1. YFeSn3 in I4mm, (001) surface: an ML model of the study of adsorption in HSE06 (starting from r2SCAN's structures) adsorption energy of N by HSE06 -0.10 eV
2. V<sub>3</sub>Ir(100) surface in Pm-3n: ML-r²SCAN adsorption energy of F by r2SCAN -2.35 eV
3. Y<sub>3</sub>Ir<sub>5</sub>Cu<sub>2</sub>(311) surface in P4/mbm: ML-RPBE adsorption energy of O by RPBE -1.08 eV
4. Mo<sub>4</sub>SiAs<sub>4</sub>(111) surface in P-4m2: ML-RPBE adsorption energy of H by RPBE -0.34 eV
5. Ba<sub>2</sub>InAlO<sub>5</sub>(001) surface in Imma: ML-RPBE adsorption energy of H by RPBE -0.64 eV
6. AlMg3O9 in C2/c, (11-1) surface: an ML model of the study of adsorption in HSE06 (starting from r2SCAN's structures) adsorption energy of OH by HSE06 0.90 eV
7. Cu<sub>2</sub>MgGeTe<sub>2</sub>S<sub>2</sub>(010) surface in Pmn2<sub>1</sub>: an ML model of the study of adsorption in HSE06+D4 (starting from r2SCAN's structures) adsorption energy of OH by HSE06+D4 0.88 eV
8. LiThBiTe in P-3m1, (10-12) surface: ML-RPBE adsorption energy of H by RPBE 0.26 eV
9. In2AlAs3 in Pmn21, (010) surface: ML-r²SCAN adsorption energy of H by r2SCAN 0.57 eV
10. LuNiGa(101) surface in Pnma: ML-RPBE adsorption energy of H by RPBE -0.68 eV
11. Sc<sub>2</sub>In<sub>4</sub>O<sub>9</sub>(01-12) surface in P-3c1: an ML model of the study of adsorption in HSE06 (starting from r2SCAN's structures) adsorption energy of H by HSE06 0.00 eV
12. calcium titanate(0001) surface in R-3: ML-RPBE adsorption energy of OH by RPBE 1.73 eV
13. Ca<sub>2</sub>Pt<sub>6</sub>Si(11-3) surface in C2/m: ML-RPBE adsorption energy of CO by RPBE -1.72 eV
14. TbNiGe(101) surface in Pnma: ML-RPBE adsorption energy of CO by RPBE -1.71 eV
15. YNi(0001) surface in R-3m: an ML model of the study of adsorption in HSE06 (starting from r2SCAN+rVV10's structures) adsorption energy of O by HSE06 -2.63 eV
16. AlIrTa<sub>2</sub>S<sub>8</sub>(130) surface in Cmm2: ML-RPBE adsorption energy of H by RPBE -0.32 eV
17. Ca<sub>4</sub>PdPt(111) surface in P4/mmm: ML-RPBE adsorption energy of H2O by RPBE -0.61 eV
18. Li<sub>6</sub>Zn<sub>3</sub>Sn<sub>7</sub>Ge<sub>6</sub>(10-13) surface in P6<sub>3</sub>/mmc: ML-RPBE adsorption energy of H by RPBE -0.14 eV
19. SnMg<sub>8</sub>Au<sub>4</sub>(110) surface in I4/mmm: ML-r²SCAN adsorption energy of H by r2SCAN -0.20 eV
20. Zn7Hf6O19 in C2/m, (001) surface: ML-RPBE adsorption energy of H by RPBE 0.84 eV
21. ErMo2Al4 in I4/mmm, (110) surface: ML-RPBE adsorption energy of N by RPBE -1.24 eV
22. Co<sub>2</sub>FeAl(110) surface in Fm-3m: ML-r²SCAN adsorption energy of N by r2SCAN -0.87 eV
23. Ni<sub>2</sub>Ga<sub>2</sub>Si(11-20) surface in P3m1: an ML model of the study of adsorption in HSE06 (starting from r2SCAN's structures) adsorption energy of H by HSE06 -0.17 eV
24. Fe<sub>3</sub>Co<sub>4</sub>Ge<sub>2</sub>(10-11) surface in P-3m1: ML-RPBE adsorption energy of H by RPBE -0.53 eV